Surrogate-model predictions

Crystal  Functional  Remark  Work of separation [J/m²]
Fm-3m CaF2(111) on P63mc ZnS(0001)A  ML-r2SCAN+rVV10  -  0.31
MoSi2(101)/HfGe2(010) interface  ML-r2SCAN+rVV10  -  2.81
HfB2(10-11)/K2Se(110) interface  ML-r2SCAN+rVV10  this method failed a lab check: work of separation  0.92
YIr2(100)/LaRh2(100) interface  ML-r2SCAN+rVV10  -  4.48
HfMo2(110)/cubic GaN(100) interface  ML-r2SCAN+rVV10  this method failed a lab check: work of separation  5.26
LuS(100)/LiCl(100) interface  ML-r2SCAN+rVV10  this method failed a lab check: work of separation  0.82
Sc5Si3(10-10)/Mg2GeO4(110) interface  ML-r2SCAN+rVV10  this method failed a lab check: work of separation  3.31
Pa(110)/RbLuO2(10-14) interface  ML-r2SCAN+rVV10  this method failed a lab check: work of separation  1.66
ZrSi2(010)/cubic C(110) interface  ML-r2SCAN+rVV10  this method failed a lab check: work of separation  4.44
Ag(100)/ZrSiS(001) interface  ML-r2SCAN+rVV10  -  0.95
Ru(10-10)/HfS2(0001) interface  ML-r2SCAN+rVV10  this method failed a lab check: work of separation  1.6
Ni3Si(110)/Ba2ZrS4(101) interface  ML-r2SCAN+rVV10  this method failed a lab check: work of separation  1.4
Pm-3m SrTl(110) on I-42d MgGeAs2(001)  ML-r2SCAN+rVV10  this method failed a lab check: work of separation  1.47
Fd-3m NdMg2(111) on Fm-3m HfO2(111)  ML-r2SCAN+rVV10  this method failed a lab check: work of separation  1.42
Ba4Sb2O(001)/Y2MoO6(100) interface  ML-r2SCAN+rVV10  -  1.09
Pt2Si3(0001)/SiO2(001) [P41212] interface  ML-r2SCAN+rVV10  this method failed a lab check: work of separation  2.03